Neural-network predictions for known or invented materials:

When melt-quenched amorphous silver-antimony-tellurium (37 at.% Ag, 17 at.% Sb and 46 at.% Te) is calculated with ML-r2SCAN+rVV10 (remark: a learned potential made the glass), the dens. is 7.03 g/cc.
We ran ML-DFT-r2SCAN on amorphous tungsten-aluminum-nickel (50 at.% W, 26 at.% Al and 24 at.% Ni) (remark: a learned potential made the glass) and found that its dens. is 13.09 g/cc.